A fitted model's guesses for real and hypothetical materials:

With ML-r2SCAN with HSE06's shift, we obtain for amorphous Ni66Ba34 oxide (remark: a learned potential made the glass; this method failed a lab check) a predicted Tauc gap of 3.6 eV.
With ML-r2SCAN with HSE06's shift, we obtain for amorphous Zr56Ca33Si11 oxide (remark: a learned potential made the glass; this method failed a lab check) a predicted Tauc gap of 5.3 eV.
With ML-r2SCAN with HSE06's shift, we obtain for amorphous Ta44Al26Cu21W9 oxide (remark: a learned potential made the glass; this method failed a lab check) a predicted Tauc gap of 4.3 eV.
Calculations on melt-quenched amorphous Ti/Al-doped HfO2 (13 cation % Ti and 10 cation % Al) with ML-r2SCAN with HSE06's shift (remark: a learned potential made the glass; this method failed a lab check) yield a predicted Tauc gap of 4.3 eV.
Calculations on amorphous Nb27.3Al1.7O70.9 with ML-r2SCAN with HSE06's shift (remark: a learned potential made the glass; this method failed a lab check) yield a predicted Tauc gap of 4.2 eV.
Calculations on amorphous Ta18.9Al18.9O35.5N26.7 with ML-r2SCAN with HSE06's shift (remark: a learned potential made the glass; this method failed a lab check) yield a predicted Tauc gap of 3.5 eV.
Calculations on amorphous La67Ca33 oxide with ML-r2SCAN with HSE06's shift (remark: a learned potential made the glass; this method failed a lab check) yield a predicted Tauc gap of 4.7 eV.
Calculations on amorphous As50Bi16Se34 with ML-r2SCAN with HSE06's shift (remark: a learned potential made the glass; this method failed a lab check) yield a predicted Tauc gap of 1.0 eV.
With ML-r2SCAN with HSE06's shift, we obtain for amorphous Ga20.2Ba12.3P7.1O60.4 (remark: a learned potential made the glass; this method failed a lab check) a predicted Tauc gap of 4.6 eV.
Calculations on amorphous Ge32Te54Se14 with ML-r2SCAN with HSE06's shift (remark: a learned potential made the glass; this method failed a lab check) yield a predicted Tauc gap of 0.6 eV.
With ML-r2SCAN with HSE06's shift, we obtain for amorphous Hf15.6Sr11.1Zr7Si3.3O63 (remark: a learned potential made the glass; this method failed a lab check) a predicted Tauc gap of 5.5 eV.
With ML-r2SCAN with HSE06's shift, we obtain for amorphous Si20.4B10.5Zr4.2O64.9 (remark: a learned potential made the glass; this method failed a lab check) a predicted Tauc gap of 6.2 eV.
With ML-r2SCAN with HSE06's shift, we obtain for amorphous Zn26.5Mg23.5O50 (remark: a learned potential made the glass; this method failed a lab check) a predicted Tauc gap of 2.8 eV.
Calculations on amorphous GeSbTeSe (atomic ratio Ge:Sb:Te:Se = 12:13:31:44) with ML-r2SCAN with HSE06's shift (remark: a learned potential made the glass; this method failed a lab check) yield a predicted Tauc gap of 1.0 eV.
Calculations on amorphous Al31.8Zr8.4O50.2N9.6 with ML-r2SCAN with HSE06's shift (remark: a learned potential made the glass; this method failed a lab check) yield a predicted Tauc gap of 4.5 eV.
With ML-r2SCAN with HSE06's shift, we obtain for amorphous Y25S54Si21 (remark: a learned potential made the glass; this method failed a lab check) a predicted Tauc gap of 3.0 eV.
Calculations on amorphous Li45P7Sb10Se38 with ML-r2SCAN with HSE06's shift (remark: a learned potential made the glass; this method failed a lab check) yield a predicted Tauc gap of 2.1 eV.
Calculations on amorphous Hf51Co42B7 oxide with ML-r2SCAN with HSE06's shift (remark: a learned potential made the glass; this method failed a lab check) yield a predicted Tauc gap of 4.2 eV.
Calculations on amorphous Si70Mg21Al9 oxide with ML-r2SCAN with HSE06's shift (remark: a learned potential made the glass; this method failed a lab check) yield a predicted Tauc gap of 6.5 eV.
Calculations on amorphous Si65Ca35 oxynitride with 61% N with ML-r2SCAN with HSE06's shift (remark: a learned potential made the glass; this method failed a lab check) yield a predicted Tauc gap of 4.7 eV.
Calculations on amorphous Si31.5Ba5.1O53.9N9.5 with ML-r2SCAN with HSE06's shift (remark: a learned potential made the glass; this method failed a lab check) yield a predicted Tauc gap of 5.7 eV.
Calculations on amorphous Zn21.5Si15.4Zr3.6O59.5 with ML-r2SCAN with HSE06's shift (remark: a learned potential made the glass; this method failed a lab check) yield a predicted Tauc gap of 4.3 eV.
Calculations on amorphous Si67P15Na14Ba4 oxide with ML-r2SCAN with HSE06's shift (remark: a learned potential made the glass; this method failed a lab check) yield a predicted Tauc gap of 6.9 eV.
Calculations on amorphous Mo68Pb25Si7 oxide with ML-r2SCAN with HSE06's shift (remark: a learned potential made the glass; this method failed a lab check) yield a predicted Tauc gap of 3.9 eV.